{"compound": "a-Si0.72Ga0.28O1.86", "method": "ML-r²SCAN", "remark": "a learned potential made the glass", "static k value": 5.03}
{"compound": "Ag3SbO4", "space_group": "P2/c", "system": "Ag_{Sb}", "method": "ML-DD-RSH-CAM", "remark": "further charges may be stable", "ε(0/-) − Ev [eV]": 0.69}
{"compound": "CsHgInSe3 (cesium mercury indium selenide)", "space_group": "C2", "method": "ML-r²SCAN", "effective mass of electrons [m0]": 0.256}
{"compound": "two-layer Ni2VTe2", "method": "ML-r²SCAN+rVV10", "remark": "this method failed a lab check", "work of separation [J/m²]": 0.382}